Estimates, from a fitted model

For each compound: ML-estimated refractive index n; ML-estimated atomic volume [Å³ per atom]
Rb<sub>2</sub>Ca<sub>2</sub>Cr<sub>3</sub>O<sub>12</sub> [P2<sub>1</sub>3]: 1.81, 16.56
Ag2SnC10Cl2O10: 1.79, 16.17
Zr<sub>0.59</sub>Ti<sub>0.41</sub>PbO<sub>3</sub>: 2.48, 13.70
TlICl<sub>2</sub>: 2.11, 32.9
Cs<sub>2</sub>CuBr<sub>1.87</sub>Cl<sub>2.13</sub>: 1.79, 33.7
InRhO<sub>3</sub>: 2.83, 11.08
BaSc2NiO5: 2.07, 12.59
K<sub>2</sub>Bi<sub>4</sub>BrI<sub>13</sub>: 2.70, 42.4
H<sub>6</sub>Co<sub>3</sub>S<sub>2</sub>AgO<sub>14</sub>: 1.85, 9.60
NaDyTlF<sub>5</sub>: 1.59, 15.80
AgGa<sub>0.95</sub>Al<sub>0.05</sub>Se<sub>2</sub> [I-42d]: 2.67, 24.3
NaZn<sub>0.21</sub>Sn<sub>1.79</sub>O<sub>4</sub> [Pnma]: 1.90, 12.25
SmGaO3: 2.07, 11.34
La3Ga5O12: 1.94, 13.28
PAg<sub>6</sub>Se<sub>5</sub>Cl: 2.71, 22.9
Rb<sub>4</sub>Ni<sub>3</sub>Br<sub>10</sub>: 1.82, 29.5